Values estimated by a neural network for known or invented materials.

When KLi6AsO6 [R-3m] is calculated with ML-r2SCAN, the effective electron mass in the c direction is 0.6 mₑ.
We ran ML-r2SCAN+U on Ba3Fe2ThO8 [Ama2] and found that its effective electron mass in the c direction is 8 mₑ.
We ran ML-r2SCAN+rVV10 on GaGeBr [Cmcm] and found that its effective electron mass in the c direction is 0.18 mₑ.
We ran ML-r2SCAN+U on Ca6Mg2VGe4P4O28 [P4mm] and found that its effective electron mass in the c direction is 5 mₑ.